# Predictions of a model fitted to DFT for known or invented materials

Within ML-r²SCAN+U and HSE06, CaLaInMoO6 (Pc) is found to have an ionic dielectric constant ε_ion of 17.6.

Cu2InAlSe2O2 (C2, no. 5) was studied in ML-r2SCAN, where its ionic dielectric constant ε_ion equals 4.57.

Within ML-r²SCAN and HSE06, Ba2Ca6ZnCo3F24 (I4/mmm, no. 139) is found to have an ionic dielectric constant ε_ion of 7.2.

Within ML-r²SCAN+U, Sr3Ca3Zn2O11 (P63mc) is found to have an ionic dielectric constant ε_ion of 11.1.

Cs7Ni4F15 (P2_1/c, no. 14) was studied in ML-r²SCAN+U and HSE06, where its ionic dielectric constant ε_ion equals 4.7.

AlGa2(PO4)3 (C2, no. 5) was studied in ML-r²SCAN+U and HSE06, where its ionic dielectric constant ε_ion equals 2.65.

C2AlP (P-4m2, no. 115) was studied in ML-r2SCAN, where its ionic dielectric constant ε_ion equals 2.52.

Within ML-r2SCAN, Cs3Ca2F7 (Fm-3m, no. 225) is found to have an ionic dielectric constant ε_ion of 6.0.

Within ML-r2SCAN, Sr4Al6O12S (I-43m, no. 217) is found to have an ionic dielectric constant ε_ion of 6.2.

Within ML-r²SCAN+U and HSE06, Na3CrBr6 (P-31c) is found to have an ionic dielectric constant ε_ion of 2.59.

Within ML-r2SCAN, CsNiF3 (Pm-3m, no. 221) is found to have an ionic dielectric constant ε_ion of 3.46.

Mg2Mn(VO4)2 (P21/c) was studied in ML-r²SCAN+U and HSE06, where its ionic dielectric constant ε_ion equals 5.5.

ZnAc2O4 (P31m, no. 157) was studied in ML-r2SCAN, where its ionic dielectric constant ε_ion equals 14.6.

Within ML-r²SCAN and PBEsol+U, LiCrSe2 (P-3m1, no. 164) is found to have an ionic dielectric constant ε_ion of 5.9.

Within ML-r2SCAN, RbNdAs4O12 (C2/c, no. 15) is found to have an ionic dielectric constant ε_ion of 5.6.

Within ML-r2SCAN, ZnIn2O4 (Amm2) is found to have an ionic dielectric constant ε_ion of 7.1.